Predictions of a model fitted to DFT (not first-principles results).

Calculations on NaLiPuMg3Br14 [Aea2] with ML-r2SCAN+rVV10 shifted to the HSE06 gap yield a real part of the complex refractive index at 589 nm of 1.96.
Calculations on FrO$_6$SbTe [Imma, #74] with ML-r2SCAN shifted to the HSE06 gap yield a real part of the complex refractive index at 589 nm of 1.95.
With ML-r2SCAN shifted to the HSE06 gap, we obtain for O$_{25}$S$_6$Sc$_{10}$Se$_4$Zr$_{10}$ [P2$_1$/m, #11] a real part of the complex refractive index at 589 nm of 2.53.
Calculations on Rb2Na3TlBr6 [P2] with ML-r2SCAN+rVV10 shifted to the HSE06 gap yield a real part of the complex refractive index at 589 nm of 1.80.